{"formula": "BaCl2(001)/MoSe2(0001) stack", "xc": "ML-r2SCAN+rVV10 with HSE06 band edges", "valence band step from MoSe2 to BaCl2 [eV]": -1.71}
{"formula": "YAlIrO5", "sg": "R3m", "xc": "ML-r2SCAN", "hole effective mass [mₑ]": 2.54}
{"formula": "LiSr2TcO6", "sg": "I4/m", "xc": "ML-HSE06", "high-frequency relative permittivity": 4.77}
{"formula": "Ru(0001) on BaO-ended BaTiO3(001) (cubic perovskite structure)", "xc": "ML-r2SCAN+rVV10", "remark": "this method failed a lab check", "work of separation (WoS) [J/m^2]": 0.68}
{"formula": "NiSi2(111)/CaWO4(001) interface", "xc": "ML-r2SCAN+rVV10", "remark": "this method failed a lab check", "work of interfacial separation [J/m^2]": 0.64}
{"formula": "(010)-oriented RbLi(NO3)2 surface", "sg": "Pc", "xc": "ML-RPBE", "DFT-RPBE adsorption energy E_ads of N [eV]": 2.98}
{"formula": "AgPtO3", "sg": "R-3", "xc": "ML-r2SCAN", "estimated energy gap [eV]": 0.00}
{"formula": "In2RuO5", "sg": "P-1", "case": "(100) surface", "xc": "ML-r2SCAN", "E_surf [J/m^2]": 1.02}